Estimates, from a fitted model

ML-estimated volume per atom [Å^3]:
HfNbTaN₃: 11.00
Nb4H9O2NBr2: 12.25
Y₂Mg₂O₅: 11.98
In₂As₁₅S₁₉: 25.2
Li₀.₄Cs₇.₆Al₅H₁₅: 23.1
NaTmGeO₄: 13.55
CeAsTe: 27.3
MnY₂ZnO₆: 11.14